Estimates, from a fitted model

# ML-estimated volume per atom [Å³ per atom]; ML-estimated hardness [GPa]; ML-estimated bulk modulus [gigapascals]; ML-estimated formation enthalpy per atom [eV/atom]
Sc3Na4Ge3ClO12 | 14.32, 4.75, 83, -2.68
GeO (germanium(II) oxide) | 15.04, 3.52, 39.6, -1.41
VZn2HO5 | 11.29, 5.1, 81, -1.91
LiAs2H8C2Se6N | 16.91, 1.08, 11.7, -0.14
Cd7GaS6Cl5 | 23.9, 1.24, 41.4, -0.99
LiDy3GeSe7 | 23.1, 3.91, 60, -1.60
Ti0.9V0.1S3 | 18.60, 2.94, 44.2, -1.17
LaSeTeMo2 | 22.9, 3.22, 80, -0.90
TbAl2In2 | 22.2, 1.98, 65, -0.39
BiGd3O6 | 15.45, 6.5, 116, -3.12
GaInCd2Se5 | 26.8, 2.00, 38.9, -0.68
H2PbAsIO | 20.8, 1.43, 19.4, -0.60
As2WO7 | 13.90, 4.64, 42.3, -1.65
K2Si3P3 | 24.3, 3.59, 34.2, -0.47
Hf8NiP4 | 17.48, 10.4, 157, -1.09
Pr3Ge2O7F3 | 13.49, 6.2, 125, -3.32
Ni8Pr7Si10 | 17.92, 6.6, 115, -0.80
MgNi2Fe(PO4)3 | 10.93, 8.8, 121, -2.29
Cs3Ta3Ru2W3Se22 | 27.6, 2.12, 21.7, -0.68
Ag3Al7Ho | 17.51, 5.6, 94, -0.24
K2EuVO3F3 | 15.47, 4.49, 59, -3.14
ZnNa2PHO3F4 | 11.52, 2.59, 52, -2.53
Al8H4O4Sn | 12.76, 4.91, 69, -1.25
BaNi5 | 15.07, 3.52, 107, -0.07
H4LuFe2O2N3 | 10.24, 4.12, 67, -0.96
Ga2Bi2Sr | 30.6, 1.99, 44.6, -0.42
CuGa8Ho2O16 | 11.21, 11.7, 171, -2.46
CrHgO2 | 13.06, 5.9, 120, -1.63
Nb3Fe0.85V0.15S6 (P6_322, no. 182) | 17.45, 6.1, 86, -1.19
Al3Ca2F13 | 13.01, 3.60, 78, -4.01
BaSnTe3 (Pnma, no. 62) | 36.2, 1.31, 27.3, -0.95
Fe2S4W | 16.14, 4.54, 76, -0.64